1. triclinic Na4Si2Te5(001) surface (P-1): ML-r²SCAN+rVV10 surface energy 0.29 J/m²